Neural-network predictions for real and hypothetical materials (not calculations):

ML-r2SCAN with HSE06's shift gives a-(SrO)$_{0.75}$(ZrO$_{2}$)$_{0.14}$(HfO$_{2}$)$_{0.11}$ (remark: a learned potential made the glass; this method failed a lab check) an estimated optical band gap (Tauc) of 4.55 eV.
ML-G0W0 with spin-orbit coupling gives Li2HgGeTe4 (I-4) an estimated bandgap of 1.73 eV.
ML-HSE06 predicts that Zn$_{2}$ZrO$_{4}$ (No. 91) has an electronic dielectric constant of 3.91.
ML-r2SCAN predicts that amorphous SiO2/HfO2 with an oxide layer of Ga (remark: a learned potential made the glass; this method failed a lab check; the HfO2 is largely crystalline) has a ΔVt of 0.134 V.
ML-r2SCAN predicts that LiCuAsO$_{4}$ (No. 29) (at a temperature of 300 K) has a κ$_{lat}$ without phonon-isotope scattering of 4.3 W/m-K.
ML-r2SCAN gives the neutral $\mathrm{V_{Mn}}$ defect in MnInAl$_{2}$ (No. 139) (manganese chemical potential at its upper limit) an E$_{form}$ of 0.85 eV.
ML-r2SCAN+rVV10 gives Fm-3m CaO(100) on P21/c ZrO2(110) (remark: this method failed a lab check) a separation work of 1.23 J m⁻².
ML-r2SCAN gives rhombohedral CaUO$_{4}$ a shear modulus of elasticity of 72 GPa.
ML-r2SCAN+U gives CoF$_{3}$ (No. 63) an estimated bandgap of 2.37 eV.
ML-r2SCAN+rVV10 predicts that ZrHSBr (No. 160) has a CBM effective mass of 1.11 m_0.
ML-HSE06 + spin-orbit coupling gives the In$_{x}$Ga$_{1-x}$As (x = 0.9375)/Zn$_{0.125}$Cd$_{0.5}$Mg$_{0.375}$S heterojunction, pseudomorphic on InP(001) (remark: this method failed a lab check) a valence band step from the second layer to the first layer of 1.73 eV.
ML-r2SCAN gives Sr$_{2}$Pd$_{8}$As (No. 38) a shear modulus of elasticity of 38.1 GPa.